Compound; Symmetry; Case; Theory; Remark; Result
Ca3IrGe3; Cmcm; (111) slab; ML-DFT-r2SCAN; -; vacuum work function 2.98 eV
Pmmn Cu3Al(021) on R-3c GaF3(0001); -; -; ML-r2SCAN+rVV10; this method failed a lab check; work of separation per unit area 1.50 J m-2
CuAlSe2; I-42d; interstitial H, in the growth that favours it most; ML-r2SCAN with HSE06 band edges; further charges may be stable; E_form (EF at midgap) 1.77 eV
NaBPSe3; P-1; -; ML-DFT-r2SCAN; -; electron band mass 0.71 m₀
U4CoAu12; Im-3m; -; ML-DFT-PBEsol; -; intrinsic resistivity at 300 K 73 uOhm cm
Ba2CaSi4; P42/mnm; -; ML-DFT-r2SCAN; -; rigidity modulus 25.6 GPa
BaRh2Si4S6; Pbca; rhodium vacancy; ML-r2SCAN with HSE06 band edges; further charges may be stable; (0/+1) level relative to the valence band maximum 1.14 eV
GaCu2Pd2Pt4; P-31m; -; ML-DFT-r2SCAN; -; formation enthalpy -0.27 eV per atom
amorphous In0.48Sn0.29W0.23O1.99; -; -; ML-DFT-r2SCAN; a learned potential made the glass; static dielectric constant 15.4
Ca3Zr4Sc3P10; Pm; (001) slab; ML-DFT-r2SCAN; -; vacuum work function 2.74 eV
Ba2SrWO6; Fm-3m; -; ML-DFT-r2SCAN; -; electron band mass 0.83 m₀
SmAlSF4; P-1; (1-13) slab; ML-r2SCAN+rVV10; 4f levels left out; VBM depth below vacuum 6.55 eV
amorphous Se0.46S0.27Sb0.17Ge0.1; -; -; ML-r2SCAN+D3; a learned potential made the glass; formation energy E_f -0.11 eV per atom
KMgBe3F9; P-6c2; -; ML-DFT-r2SCAN; -; effective hole mass 15.1 m₀
Y2NiO4; P42/ncm; (111) slab; ML-r2SCAN+U; -; surface formation energy 1.20 J m-2
ZrNi2Ga on AlGaAs2(110); -; -; ML-DFT-r2SCAN; -; interfacial energy γ 0.55 J m-2
amorphous Si54Sr46 oxynitride with 50% N; -; -; ML-DFT-r2SCAN; a learned potential made the glass; static dielectric constant 11.3
TeMoAs4; Cm; -; ML-DFT-r2SCAN; -; rigidity modulus 30.6 GPa
KTaO3/NaSbO3 on GdScO3(001); -; -; an ML model of a dielectric-dependent hybrid + SOC; this method failed a lab check; barrier height for holes going from KTaO3 to NaSbO3 0.41 eV
bismuth vanadate (010) [C2/c] covered by NbGa3(101) [I4/mmm]; -; -; ML-r2SCAN+rVV10 with HSE06 band edges; this method failed a lab check; electron injection barrier 0.31 eV
CsPd2Rh2O8; P21/m; -; ML-DFT-r2SCAN; -; rigidity modulus 23.5 GPa
Na2KTi2Se6; C2/m; -; ML-r2SCAN+rVV10; -; estimated E_gap 0.00 eV
InMo2N3; P63/mmc; -; ML-DFT-r2SCAN; -; plasma frequency 4.00 eV
cesium aluminum hydride (CsAlH4); I41/a; -; ML-DFT-HSE06; -; ε_inf 2.67